Cs2NaBiF6 (Fm-3m, No. 225) by ML-r²SCAN => r²SCAN energy gap without spin-orbit interaction 5.58 eV
C6H4BrCu2N5 (Cc, No. 9) by ML-r²SCAN+rVV10 => equivalent Debye temperature for the first phonon frequency moment 1653 K
Ba3Sr2CaS6 (C2/m, No. 12) by ML-r²SCAN+rVV10 => B/G 1.64
HgSeS3 (P31, No. 144) by ML-r²SCAN => F_vib including zero-point energy at 100 K 24.6 meV atom⁻¹
MgSbNiO4 (I4mm, No. 107) by ML-r²SCAN+U => interband part of Im ε(ω) at a photon energy of 0.75 eV 2.27
ScFe3Al2 (C2/m, No. 12) by ML-r²SCAN => maximum local magnetic moment 2.54 μ_B
SrAg2SnF8 (P2/m, No. 10) by ML-r²SCAN => reflectance R (hν < Eg) 0.0511
Sr2ZrBeZn2Co (C2/m, No. 12) by ML-r²SCAN => bandgap calculated with spin–orbit coupling (SOC) 0.01 eV
Sr2Nb2O7 (P21, No. 4) by ML-r²SCAN shifted to the HSE06 gap => energy at which direct absorption first reaches 1 per micrometre 4.69 eV
Li2ThCl8 (C2/m, No. 12) by ML-r²SCAN + SOC => CB spin splitting 0.0 meV
C2H6KN4O4As (Fdd2, No. 43) by ML-r²SCAN+rVV10 => F_vib including zero-point energy at 100 K 176.6 meV atom⁻¹
Sr2CrSO6 (C2/m, No. 12) by ML-r²SCAN+U shifted to the HSE06 gap => static refractive index n(0) 1.88